Learned estimates of DFT results for possibly hypothetical materials (not simulated directly):

When cubic V3PO6 (P2_13, no. 198) is calculated with ML-HSE06, the predicted E_gap is 2.3 eV.
When the Immm K2PtS2(001)/I4_1/a CaWO4(001) interface is calculated with ML-r²SCAN+rVV10 (remark: this method failed a lab check), the work of separation is 0.3 J m-2.
We ran ML-r²SCAN+rVV10 on melt-quenched amorphous (Nb2O5)0.389(GeO2)0.375(ZrO2)0.236 (remark: a learned potential made the glass) and found that its ΔEf is -2.7 eV/atom.
When rhombohedral ordered Cs0.5Na0.5BF4 (R-3, no. 148) is calculated with ML-r2SCAN, the elastic shear modulus is 9 GPa.
We ran an ML model of the study of adsorption in HSE06 (starting from r²SCAN's structures) on the (111) surface of cubic scandium cadmium gallium carbide (Sc6CdGaC2) (Fm-3m, no. 225) and found that its adsorption energy E_ads of H2O calculated with the HSE06 hybrid functional is -1.2 eV.
We ran ML-r2SCAN on a crystalline ZrAlN2 gate electrode on SiO2 (remark: a learned potential made the glass) and found that its unrelaxed interfacial separation energy per unit area is 1.9 J m-2.
When SrCaMg (I4mm) is calculated with ML-r2SCAN, the Drude plasma frequency is 4.3 eV.
When amorphous Ga80Sc13Dy7 oxide is calculated with ML-r2SCAN (remark: a learned potential made the glass), the formation energy E_f is -2.5 eV/atom.
We ran an ML model of a dielectric-dependent hybrid+SOC on β-AlIn0.25Ga0.75O3/β-AlGaO3 on β-Al0.5Ga1.5O3(−201) (remark: this method failed a lab check) and found that its electron barrier from the first layer into the second layer is 0.2 eV.
We ran ML-r2SCAN on largely disordered LuTi on amorphous HfSiO4 with 7 O/nm² between them (remark: a learned potential made the glass) and found that its unrelaxed interfacial separation energy per unit area is 2.9 J m-2.
When the Fm-3m BaTe(100)/P6_3/mmc Zr2N2S(0001) heterointerface, coincidence cell 2 is calculated with ML-r²SCAN+rVV10 with HSE06 band edges, the hole barrier from the film into the substrate is 0.5 eV.
When triclinic Se21H15NO8 (P1, no. 1) is calculated with ML-r²SCAN+rVV10, the mh* is 5 mₑ.
We ran ML-HSE06 on monoclinic Li3BN2 and found that its predicted E_gap is 4.7 eV.
We ran ML-r2SCAN on orthorhombic calcium indium silicide (Ca5In2Si2) (Cmce, no. 64) and found that its elastic shear modulus is 21 GPa.
When the BiSc0.5In0.5O3/KTaO3 heterojunction, coherently strained to (001)-oriented GdScO3 is calculated with an ML model of a dielectric-dependent hybrid+SOC (remark: this method failed a lab check), the hole barrier from the first layer into the second layer is 0.9 eV.
When trigonal Ni-Zr-Ru compound NiZrRu4 (P-3m1, no. 164) is calculated with ML-r2SCAN, the elastic shear modulus is 84 GPa.
When Sc5Mg4Pt2 (Pbam) is calculated with ML-r2SCAN, the Drude plasma frequency is 2.5 eV.
When monoclinic Na2Ge4O2S2·2H2O (P2_1/c, no. 14) is calculated with ML-r²SCAN+rVV10, the me* is 0.7 mₑ.
We ran ML-r2SCAN on tetragonal potassium actinium fluoride (KAc4F13) (I-4, no. 82) (remark: without LO-TO splitting) and found that its highest-frequency Γ mode without LO–TO splitting is 394 cm-1.
When S18Li16F4N2 (P-1) is calculated with ML-r²SCAN+rVV10, the mh* is 3 mₑ.
When cubic ordered Cd0.25Zn0.75Se (P-43m, no. 215) is calculated with ML-r2SCAN (remark: without LO-TO splitting), the highest-frequency Γ mode without LO–TO splitting is 215 cm-1.
We ran ML-r2SCAN on the (201) surface of monoclinic CdAg2GeO2Se2 (C2, no. 5) and found that its surface energy per unit area is 0.4 J m-2.
We ran ML-r2SCAN on monoclinic Ag-Sc-Tl compound Ag2Sc6Tl (C2/m, no. 12) and found that its elastic shear modulus is 34 GPa.
When triclinic nickel aluminum oxide (Ni2Al2O5) (P-1, no. 2) (T = 300 K) is calculated with ML-r²SCAN+U, the monoisotopic lattice thermal conductivity is 15 W/m-K.